1. CaNd15Ti15SiO48 (P1): ML-r²SCAN+U (remark: 4f levels left out) estimated band gap 1.1 eV
2. tetragonal Y3VS5 (I4/mmm): ML-r²SCAN+rVV10 estimated band gap 0.0 eV
3. orthorhombic Li5V4N8 (P21212): ML-r2SCAN estimated band gap 0.0 eV
4. orthorhombic WV2N (C2221): ML-r2SCAN estimated band gap 0.0 eV